{"compound": "Ba3PdTe2O9", "space_group": "P-3m1, No. 164", "method": "ML-r²SCAN", "estimated energy band gap [eV]": 0.0}
{"compound": "NaTi3Ru2PdAlBi", "space_group": "I-4m2, No. 119", "method": "ML-PBEsol", "estimated energy band gap [eV]": 0.0}
{"compound": "Ag3Pu3PdO8", "space_group": "C2/m, No. 12", "method": "ML-r2SCAN+U", "estimated energy band gap [eV]": 0.5}
{"compound": "La3N4H3", "space_group": "P2, No. 3", "method": "ML-r²SCAN", "estimated energy band gap [eV]": 1.4}
{"compound": "Ba2MgAg3Ga4", "space_group": "P4mm, No. 99", "method": "ML-r²SCAN", "estimated energy band gap [eV]": 0.0}
{"compound": "Sr6Au23", "space_group": "Cm, No. 8", "method": "ML-r²SCAN", "estimated energy band gap [eV]": 0.0}
{"compound": "Ba35PdO36", "space_group": "Amm2, No. 38", "method": "ML-r²SCAN", "estimated energy band gap [eV]": 1.7}
{"compound": "CrMnPt2", "space_group": "Pmmm, No. 47", "method": "ML-r²SCAN", "estimated energy band gap [eV]": 0.0}